Values estimated by a neural network for known or invented materials

ML-r²SCAN run on Ba2CaMgGa4Ru4 (Cm) finished: bulk modulus B = 53 GPa
ML-r²SCAN+rVV10 run on amorphous Hf65W20B15 oxide (remark: a learned potential made the glass) finished: formation energy per atom = -3.16 eV per atom